Q: What does ML-r²SCAN give for La and Rh on each other's sites in La4RhH12 (space group #229) (charge: 0)?
A: The antisite pair formation energy (nearby sites) is 5.6 eV.

Q: What does ML-r²SCAN give for a neutral nickel vacancy (V_{Ni}) in SrCaLa6Ni3N7 (space group #47) (Ni-rich)?
A: The E_form is 1.1 eV.

Task: estimate the ML-r2SCAN+rVV10 result for the (11-20) surface of Se (space group R-3) (from the bulk band edges).
Answer: VBM depth below vacuum 5.3 eV

Q: What does ML-r²SCAN give for Sr3In2 (space group #15)?
A: The formation energy per atom is -0.5 eV atom⁻¹.

Q: What does ML-r2SCAN+rVV10 give for amorphous As30Te70 (remark: a learned potential made the glass)?
A: The tensile modulus is 19 GPa.

Q: What does ML-r2SCAN with HSE06 band edges give for aluminum incorporated on the zinc sublattice (Al_{Zn}) in ZnPtF6 (space group #148) (remark: further charges may be stable)?
A: The (+1/0) defect level above the top of the valence band is 2.8 eV.

Q: What does ML-r2SCAN+rVV10 with HSE06 band edges give for the rutile-type iridium oxide (100)/cubic rubidium telluride (111) interface (remark: this method failed a lab check)?
A: The n-type SBH is 1.1 eV.

Task: estimate the ML-r2SCAN+rVV10 result for amorphous Pt50Ti24Na23Sr3 oxide (remark: a learned potential made the glass).
Answer: density (d) 6.3 g/cm3

Task: estimate the ML-HSE result for vanadium incorporated on the hafnium sublattice in Sr2Hf3O8 (space group #12) (remark: further charges may be stable).
Answer: (+1/0) defect level above the top of the valence band 2.1 eV

Task: estimate the ML-r2SCAN+rVV10 result for cubic rubidium chloride (100) grown on 3C-Ag(110), lattice match 4 (remark: this method failed a lab check).
Answer: work of separation (WoS) 0.5 J/m2

Q: What does ML-r2SCAN+rVV10 give for Na2ZrSe2S (space group #12)?
A: The direction-averaged phonon thermal conductivity of the isotopically pure crystal at 300 K from the Boltzmann transport equation with r2SCAN is 2.0 W/m·K.

Task: estimate the ML-r²SCAN result for Hf3Ir2Ru3 (space group Cmcm).
Answer: G-modulus 92 GPa

Q: What does ML-r²SCAN give for La3AgSi2 (space group #62)?
A: The formation energy per atom is -0.6 eV atom⁻¹.

Task: estimate the ML-r²SCAN result for Ba4Ag3Cu (space group Cmcm).
Answer: compression modulus 22 GPa

Q: What does ML-r²SCAN give for the (101) facet of Li3CuAg5F18 (space group #113) (from the bulk band edges)?
A: The VBM depth below vacuum is 7.9 eV.

Task: estimate the ML-r2SCAN+rVV10 result for orthorhombic dimolybdenum carbide (101) grown on anti-ThCr2Si2-type Gd2BiO2(103) (remark: this method failed a lab check).
Answer: work of separation (WoS) 2.2 J/m2

Task: estimate the ML-HSE result for LiGe2N3 (space group #44).
Answer: estimated E_gap 3.5 eV

Q: What does ML-r²SCAN give for Ag3As3SnSe8 (space group R-3m)?
A: The formation energy per atom is -0.2 eV atom⁻¹.

Q: What does ML-r2SCAN+rVV10 with HSE06 band edges give for Pnma YF3(101) on Cm B4C(010)?
A: The band offset VBM(film) − VBM(substrate) is -5.6 eV.

Task: estimate the ML-r2SCAN+rVV10 result for La4O4(O2)3 (space group #12).
Answer: hole effective mass mh* 2.6 m0

Task: estimate the ML-r2SCAN with HSE06's shift result for amorphous Ge59Hf41 oxynitride with 67% N (remark: a learned potential made the glass; this method failed a lab check).
Answer: estimated Tauc optical gap 3.2 eV

Task: estimate the ML-r2SCAN+rVV10 result for single-layer tin monoxide in contact with tin(101).
Answer: rigid work of separation 0.3 J/m2

Task: estimate the ML-r²SCAN result for a-Bi0.63Al0.37O1.5 (remark: a learned potential made the glass).
Answer: static relative permittivity 19

Q: What does ML-r2SCAN+rVV10 give for CsCl-type TiTc(100) grown on orthorhombic Ti9Se2(010) (remark: this method failed a lab check)?
A: The work of separation (WoS) is 4.0 J/m2.